Machine-learning estimates, not calculations

Compound  Case  Method  Binding energy (F_i^-1 + N_i^0 -> (F_i-N_i)^-1, positive = bound) [eV]
4H-SiC  (N_i–F_i) defect complex  estimated DFT-HSE06  0.76